Surrogate-model predictions for known or invented materials (not simulated directly):

Ti2Rh2Al (I4/mmm), neutral Ti vacancy, Ti-rich
functional: ML-DFT-r2SCAN
formation energy: 1.4 eV

1L MoTe2/Mo (100)
functional: ML-r²SCAN+rVV10
unrelaxed work of separation: 2.1 J/m²

film of SrF2 (110) on AgScSe2 (10-12)
functional: ML-r²SCAN+rVV10 with HSE06 band edges
valence offset (film less substrate): -5.5 eV

SrRu (Cmcm), Sr and Ru on each other's sites, charge: 0
functional: ML-DFT-r2SCAN
energy to exchange two nearby atoms: 3.4 eV

intermetallic Pd4Au3Pt (1 0 1) surface (No. 139)
functional: ML-RPBE
adsorption energy of H by RPBE: -0.4 eV

indium lanthanum vanadium oxide In4LaV4O12 (No. 71)
functional: ML-r²SCAN+U
predicted band gap: 0.0 eV

Ir (111) in contact with scheelite-structured CaMoO4 (001)
functional: ML-r²SCAN+rVV10 with HSE06 band edges
electron barrier: 1.0 eV

Ni9In3PSe16S6 (1 1 0) surface (No. 121), from the bulk band edges
functional: ML-DFT-HSE06
ionization potential: 6.0 eV